Surrogate-model predictions

Within ML-predicted r²SCAN+rVV10, TaN-terminated TaN(0001) (ε-TaN structure) with an Al3Sc(111) overlayer (remark: this method has passed no lab check, and failed one on pairs that react) is found to have an interface separation energy of 2.68 J/m².
Within ML-predicted r²SCAN+rVV10, orthorhombic Co2Si(100) on TiSi2(010) [Cmcm] is found to have a work of separation per unit area of 5.6 J/m².